Estimates, from a fitted model

ML-estimated thermal conductivity λ [W m⁻¹ K⁻¹]
Ce0.6La0.4O1.885 = 6.9
cubic BaBi2S4 (Fd-3m) = 0.74
Pb0.95Sr0.05O = 1.9
Nb2Cs5O4Cl9 = 0.55
Li0.81Ag0.19InSe2 = 2.2
GaKTe2 = 1.3
Zr1.12Ru0.049Ir0.931Sb0.9 = 6.2
BaGa1.94Fe0.06GeSe6 = 0.71
Ag4Na2S3 = 0.51
tetragonal neodymium digermanate (Nd2Ge2O7) (P41) = 1.9
Cu3NbS2.84Se1.16 = 2.9
Ca2.958Mn0.0029Zn0.0002Fe0.099Al1.94Si3O12 = 7.3
As2CePt2 = 9
Hf0.0224Zr1.0976Ir0.98Sb0.9 = 7.5
FeGaMnO4 = 6.3
Bi0.9Te0.1Sb0.15 = 3.1
Ge0.42Mg2Si0.58 = 4.0
Sb2PdSe6 = 2.4
CeBAs2 = 6.6
cubic Au5Sm3S12 (Ia-3d) = 1.4
Ag3LiSe2 = 0.41
cubic Sr3.35Pr0.66P2.91As0.09 (I-43d) = 1.2
bismuth diselenide (BiSe2) = 1.1
TiSr4Sb4 = 1.1